# ML estimates for known or invented materials (not calculations)

Task: estimate the ML-DFT (r2SCAN) result for Si-Ni-Nb glass (43 at.% Ni and 10 at.% Nb, balance Si) (remark: a learned potential made the glass; the modulus is about 15% above a fully relaxed glass's).
Answer: elastic modulus 159 GPa